Machine-learning estimates for real and hypothetical materials (not calculations)

Formula & Symmetry & System & Method & Remark & Result \\
\hline
film of face-centered cubic Ag (110) on tetragonal GeO2 (110) & - & - & ML-r2SCAN+rVV10 & this method failed a lab check & ideal work of separation (W_sep) 1.09 J/m2 \\
Ga4Si & I4/m & (121) facet & ML-RPBE & - & energy of adsorption of CO (GGA-RPBE) -0.07 eV \\
Ni6GaBi & P4/mmm & - & ML-r2SCAN & - & B_0 177 GPa \\
film of rhombohedral NaLuS2 (0001) on cubic HfO2 (111) & - & - & ML-r2SCAN+rVV10 & this method failed a lab check & ideal work of separation (W_sep) 0.33 J/m2 \\
AgMgIrF6 & P-31c & - & ML-r2SCAN+U & - & average electron effective mass 0.62 mₑ \\
ZnCo2O(ZrO4)2 & Pnma & - & ML-r2SCAN+U & - & average electron effective mass 4.1 mₑ \\
lanthanum scandate (LaScO3) & Pnma & - & ML-HSE06 & - & predicted electronic band gap 5.99 eV \\
interface between Sc3CoC4 and Ga2AsSb (001) & - & - & ML-r2SCAN with HSE06 band edges & this method failed a lab check & electron barrier height -0.05 eV \\
Sc12Mn2Ga6Co3Ag & P-1 & - & ML-r2SCAN & - & plasma energy ħω_p 2.01 eV \\
monoclinic gadolinium tungstate & - & (023) facet, from the bulk band edges & ML-r2SCAN & - & IP 8.10 eV \\
SrCr2As2 & P-3m1 & - & ML-r2SCAN & - & B_0 60 GPa \\
rhombohedral NaRhO2 (0001)/tetragonal HgCdTe2 (112) [zincblende (110)] heterointerface, lattice match 2 & - & - & ML-r2SCAN+rVV10 with HSE06 band edges & - & hole barrier from NaRhO2 into HgCdTe2 -0.27 eV \\
interface between YRh2 and Si (001) & - & - & ML-r2SCAN with HSE06 band edges & this method failed a lab check & electron barrier height 0.46 eV \\
silver diphosphide (AgP2) & P21/c & absolute temperature 300 K & ML-r2SCAN & - & monoisotopic lattice thermal conductivity 1.18 W m-1 K-1 \\
LiSi2N3 & Cmc21 & - & ML-r2SCAN & - & lattice contribution to the thermal conductivity at 300 K (directional average, single isotope per element, r2SCAN + BTE) 65 W m-1 K-1 \\
interface between CrGe and GaN (0001) & - & - & ML-r2SCAN with HSE06 band edges & this method failed a lab check & electron barrier height 0.98 eV \\
crystalline TaLuC2/a-HfSiO4 & - & - & ML-r2SCAN & a learned potential made the glass & rigid work of separation 1.45 J/m2 \\
silicon boron lithium germanium oxide glass (Si0.57B0.28Li0.09Ge0.06O1.725) & - & - & ML-r2SCAN with HSE06's shift & a learned potential made the glass; this method failed a lab check & predicted Tauc gap 6.63 eV \\
niobium titanium aluminum oxide glass (Nb0.56Ti0.31Al0.13O2.215) & - & - & ML-r2SCAN & a learned potential made the glass & static k value 22.8 \\
La2AlGe & Amm2 & (001) facet & ML-RPBE & - & energy of adsorption of CO (GGA-RPBE) -1.33 eV \\
Ta in Ni at 400 K & - & - & ML-r2SCAN & - & grain boundary segregation free energy -0.52 eV \\
PdIr2S4 & Pnma & - & ML-r2SCAN & - & predicted electronic band gap 0.44 eV \\
ordered Sc0.8In0.2N & C2/m & - & ML-r2SCAN & - & ε_s 53.5 \\
NiV2O4 & P4122 & - & ML-r2SCAN+U & - & B_0 195 GPa \\